Na2Ni(SO4)2 (P-1) by ML-r2SCAN+U → effective hole mass 8.4 mₑ
KFeMo2O8 (C2/m), at 300 K by ML-DFT (r2SCAN) → lattice thermal conductivity without isotope scattering 1.19 W m⁻¹ K⁻¹
(NH4)2ReI6 (P4/mnc) by ML-HSE06 with spin-orbit coupling where it matters, over all directions → electron band mass 1.08 mₑ
MgS0.1875Se0.8125/InAs0.625P0.375 on InP(001) by ML-HSE06 + SOC (remark: this method failed a lab check) → VBM of the first layer relative to the second layer -1.78 eV
amorphous Sc54Lu27Ti19 oxide by ML-r2SCAN+rVV10 (remark: a learned potential made the glass) → elastic modulus (E) 129 GPa
V2AlC on CdS(0001) by ML-r2SCAN with HSE06 band edges (remark: this method failed a lab check) → barrier height Φ_Bn -0.18 eV
Ag2MgSiTe3S (Cm), at 300 K by ML-r2SCAN+rVV10 → lattice thermal conductivity without isotope scattering 0.78 W m⁻¹ K⁻¹
Al2NP (I-42d), (102) surface plane, from the bulk band edges by ML-r2SCAN+rVV10 → valence band maximum below the vacuum level 5.85 eV
ZrCuAgAl (F-43m) by ML-DFT (r2SCAN) → intraband plasma frequency 5.06 eV
Ru9Si (P21/c) by ML-DFT (r2SCAN) → estimated E_gap 0.00 eV
orthorhombic GeS(100) with a tetragonal PdHg(110) overlayer by ML-r2SCAN+rVV10 (remark: this method failed a lab check) → interfacial work of separation 0.82 J/m²
Cs4SiGeAs4 (Fm-3m) by ML-DFT (r2SCAN) → electronic part of the relative permittivity at the r²SCAN level 5.63
LiAg4Zn8 (I4/mmm) by ML-r2SCAN, quasi-harmonic to first order → r²SCAN orientation-averaged coefficient of linear thermal expansion at 300 K 22.1 ×10⁻⁶ K⁻¹
a-HfSiO4–FeIr interface by ML-DFT (r2SCAN) (remark: a learned potential made the glass; this method failed a lab check) → EWF 4.84 eV
amorphous (Al2O3)0.427(Y2O3)0.282(PbO)0.291 by ML-DFT (r2SCAN) (remark: a learned potential made the glass) → static dielectric constant 14.3
Tm2Te3 (Cm), carriers: both by ML-HSE06 with spin-orbit coupling where it matters, averaged at 300 K, over all directions → ⟨m_h*⟩ (HSE06) 0.37 mₑ